BeSn2I6 (space group C2/m)
functional: ML-r2SCAN+U+rVV10
electron effective mass: 0.55 mₑ

RbSmMnTe3 (space group Cmcm)
functional: ML-r2SCAN+rVV10
electron effective mass: 1.72 mₑ

B11H22N2S4 (space group P21)
functional: ML-r2SCAN+rVV10
electron effective mass: 8.4 mₑ

Ca6La6Ti10Cu3O38 (space group Cc)
functional: ML-r²SCAN
electron effective mass: 4.2 mₑ

Bi6RuI10 (space group P-1)
functional: ML-r2SCAN+rVV10
electron effective mass: 0.98 mₑ

K2Pb(HfO3)2 (space group R-3m)
functional: ML-r²SCAN
electron effective mass: 0.86 mₑ

Y4SiSnSe2O8 (space group P1)
functional: ML-r²SCAN
electron effective mass: 0.78 mₑ

BaIn2Te4 (space group I422)
functional: ML-r2SCAN+rVV10
electron effective mass: 0.268 mₑ

Rb2TeI2H4 (space group I4/m)
functional: ML-r2SCAN+rVV10
electron effective mass: 0.55 mₑ

RbLiBaF4 (space group Cmcm)
functional: ML-r²SCAN
electron effective mass: 0.61 mₑ

RaFe2(SeO3)4 (space group P2/m)
functional: ML-r2SCAN+U
electron effective mass: 24.0 mₑ

Ca2ZnN2 (space group C2/m)
functional: ML-r²SCAN
electron effective mass: 0.50 mₑ

SmGdHf2O7 (space group Imma)
functional: ML-r²SCAN
electron effective mass: 1.53 mₑ

sodium perrhenate (NaReO4) (space group I41/a)
functional: ML-r²SCAN
electron effective mass: 2.69 mₑ

ZnAlPS (space group R3m)
functional: ML-HSE06 with spin-orbit coupling where it matters, over all directions
electron effective mass: 0.37 mₑ

Sc2InBO6 (space group P-1)
functional: ML-r2SCAN, without spin-orbit coupling, over all directions
electron effective mass: 0.83 mₑ

SrAg2Se2 (space group P-3m1)
functional: ML-r2SCAN+rVV10
electron effective mass: 0.151 mₑ

Rb3Tl6Zn2Rh5F30 (space group P3)
functional: ML-r²SCAN
electron effective mass: 7.2 mₑ

Na2LiCaCl5 (space group Cmc21)
functional: ML-r2SCAN+rVV10
electron effective mass: 0.67 mₑ

RbCrSnCl6 (space group P312)
functional: ML-r2SCAN+U+rVV10
electron effective mass: 16.0 mₑ

PrAuO3 (space group P21/m)
functional: ML-r²SCAN
electron effective mass: 1.43 mₑ

Ba2Pb2SnCu3O8 (space group P2221)
functional: ML-r²SCAN
electron effective mass: 1.04 mₑ

Na2NHSO3 (space group I222)
functional: ML-r²SCAN
electron effective mass: 0.58 mₑ

Sr3NF3 (space group Pm-3m)
functional: ML-r²SCAN
electron effective mass: 0.42 mₑ